crystal, symmetry, case, theory, remark, result
ZnGeP2, "I-42d, #122", P vacancy defect, ML-HSE, further charges may be stable, (1+/0) level relative to the valence band maximum 0.52 eV
monolayer PdSe2 on graphite, -, -, ML-r2SCAN+rVV10 with HSE06 band edges, this method failed a lab check, φBn 0.99 eV
BaPt4P2, Cmmm, (010) surface, an ML model of the study of adsorption in HSE06 (starting from r2SCAN+rVV10's structures), -, E_ads(C) from HSE06 3.92 eV
Y3GeN, "Immm, #71", -, ML-r²SCAN, -, plasma energy 3.06 eV
"amorphous Si–Hf–Zr–Ti–O (20.3 at.% Si, 8 at.% Hf, 2.7 at.% Zr, 2.3 at.% Ti and 66.7 at.% O)", -, -, ML-r2SCAN+rVV10, a learned potential made the glass, energy of formation from the elements -3.20 eV/atom
Cd(10-10)/single-layer BiOCl contact, -, -, ML-r2SCAN+rVV10, -, rigid work of separation 0.27 J/m2
"amorphous Zn–Ti–Si–O–N (34.8 at.% Zn, 7.8 at.% Ti, 3.2 at.% Si, 48.7 at.% O and 5.4 at.% N)", -, -, ML-r2SCAN+rVV10, a learned potential made the glass, energy of formation from the elements -1.93 eV/atom
Li6BaCe6B60, "Imm2, #44", -, ML-r²SCAN, -, shear modulus 139 GPa
Cs4OsO4, "Pc, #7", -, ML-r²SCAN, -, "isotopically pure average lattice thermal conductivity at 300 K (r2SCAN, BTE) 0.58 W/(m·K)"
Ni3Sn3Bi2Sb4Pt3(110), "Cmcm, #63", -, ML-RPBE, -, DFT (RPBE) adsorption energy for O* 0.98 eV
Fe3SB, Pm-3m, (110) surface, ML-GGA-PBEsol, -, electron work function 4.34 eV
R-3m LiRhO2(0001) on P-3c1 Mg4Nb2O9(0001), -, -, ML-r2SCAN+rVV10 with HSE06 band edges, -, VBO (LiRhO2 relative to Mg4Nb2O9) 1.65 eV